Calculated results with some random noise added

wurtzite GaN in P63mc, Li on Ga's site next to Mn on Ga's site by approximate hybrid DFT (HSE06) -> (−/2−) defect level above the top of the valence band 2.14 eV